Surrogate-model predictions

According to estimated r2SCAN+rVV10, Fe₃O₄(110)/InGaP₂(112) [zincblende (110)] (remark: this method failed a lab check: work of separation) has a work of separation (WoS) of 1.12 J m⁻².